ML-r2SCAN+rVV10 with HSE06 band edges gives Fm-3m KCl(110)/Amm2 BaTiO3(100), fit 2 a barrier height for holes going from KCl to BaTiO3 of -0.22 eV.
ML-r2SCAN+rVV10 gives the (110) surface of MgAlCrS4 in Imma a surface formation energy of 0.84 J/m².
ML-r2SCAN+rVV10 predicts that amorphous 34.4Ta2O5–47.3PbO–18.3Bi2O3 (mol%) (remark: a learned potential made the glass) has a formation energy per atom of -2.32 eV atom⁻¹.
ML-r2SCAN with hybrid band edges predicts that amorphous Si0.9Al0.1O1.95 on monolayer MoS2 (remark: a learned potential made the glass; this method failed a lab check) has a ΔEc (Si0.9Al0.1O1.95 relative to MoS2) of 3.09 eV.
ML-r²SCAN gives a Mn2Ga2Si(201) slab in C2/m a WF of 4.37 eV.
ML-r2SCAN+rVV10 gives Cs2Zr(ScO3)2 in R-3m a conduction-band effective mass of 1.01 m₀.
ML-r²SCAN gives Sc3MgAl2 in P4/mmm a Drude plasma energy ħΩ_p of 3.01 eV.
ML-r2SCAN+rVV10 predicts that a Ru2NbSn(100) slab in P4/mmm has a surface formation energy of 2.03 J/m².
ML-r²SCAN gives Ni9Al2Sn in P4/mmm a Drude plasma energy ħΩ_p of 3.09 eV.
ML-r2SCAN with HSE06 band edges predicts that O vacancy in Ba2CaMoO6 in Fm-3m (remark: further charges may be stable) has a (+1/0) donor level above the valence band of 3.43 eV.
ML-r2SCAN+rVV10 predicts that Cu(001) in contact with orthorhombic perovskite-type CaZrO3(001) (remark: this method failed a lab check) has an interfacial cleavage energy of 1.19 J/m².
ML-r²SCAN predicts that amorphous La54Te27Sn12Hf7 oxide (remark: a learned potential made the glass) has an ε(0) of 19.5.
ML-r²SCAN gives Sr2GeSi2 in Immm a bulk resistivity at room temperature of 41.4 μΩ cm.
ML-r²SCAN gives Zr6Au16Ag7 in Fm-3m a Drude plasma energy ħΩ_p of 2.87 eV.
ML-r²SCAN predicts that Si2NaN3 in Cmc2_1 (T = 300 K) has an isotopically pure κph of 43 W/m·K.
ML-r²SCAN gives AgBiSb2As6Pd2 in C2/m a modulus of rigidity of 31.8 GPa.
ML-r²SCAN predicts that a Rb2BaSn(110) slab in I-42m has an ionization potential of 1.89 eV.
ML-r2SCAN+rVV10 with HSE06 band edges predicts that Fm-3m KH(110) on Cmcm Sr2Ta2O7(010) has a barrier height for holes going from KH to Sr2Ta2O7 of 2.19 eV.
ML-GGA-PBEsol predicts that La18Bi12Se3S4 in Pmm2 has a predicted Eg of 0.00 eV.
ML-GGA-PBEsol gives a CaLu2Co9(10-11) slab in R-3m a surface formation energy of 1.86 J/m².
ML-r2SCAN+rVV10 gives amorphous 23.5In2O3–43.2HfO2–33.3ZrO2 (mol%) (remark: a learned potential made the glass) a mass density ρm of 7.40 g/cm^3.
ML-r²SCAN gives largely disordered Be3Ni in contact with amorphous HfO2 (remark: a learned potential made the glass) a work per unit area to separate the interface without relaxation of 3.41 J/m².
ML-HSE06 + spin-orbit coupling predicts that CsScS2 in I-42d has a hole mass of 1.74 m₀.
ML-HSE06 + spin-orbit coupling gives the interface of ZnCdSe (Zn fraction 0.3125) with Cd0.9375Mg0.0625S0.3125Se0.6875, strained to In0.8125Al0.1875As (001) (remark: this method failed a lab check) a barrier height for electrons going from Zn0.3125Cd0.6875Se to Cd0.9375Mg0.0625S0.3125Se0.6875 of -0.07 eV.
ML-r²SCAN predicts that Ta6RuPt in Pm-3 has a modulus of rigidity of 121 GPa.
ML-HSE06 + spin-orbit coupling predicts that the interface of AlGaAs (Al fraction 0.5625) with InGaAs (In fraction 0.0625), strained to GaAs0.8125Sb0.1875 (001) (remark: this method failed a lab check) has a barrier height for holes going from Al0.5625Ga0.4375As to In0.0625Ga0.9375As of -0.32 eV.
ML-r2SCAN and r2SCAN+rVV10 predicts that Ba3Te3CS20 in C2 has an electronic contribution to the dielectric constant of 5.85.
ML-r2SCAN with HSE06's shift predicts that amorphous Si0.57Al0.32Y0.11O0.892N0.595 (remark: a learned potential made the glass; this method failed a lab check) has a predicted optical band gap Eg from the Tauc plot of 4.98 eV.
ML-r2SCAN with HSE06 band edges gives a film of Os on AlGaN2(0001) (remark: this method failed a lab check) a ΦBn of 2.65 eV.
ML-r2SCAN+rVV10 with HSE06 band edges predicts that a Ni substitutional on Ga in SrGa4S7 in Pmn2_1 (remark: further charges may be stable) has a (+1/0) donor level above the valence band of 0.44 eV.
ML-r²SCAN predicts that ZnGeAsP in I212121 has a static εr of 13.4.
ML-r²SCAN gives a BaV2O6(11-22) slab in P-31m a surface formation energy of 0.42 J/m².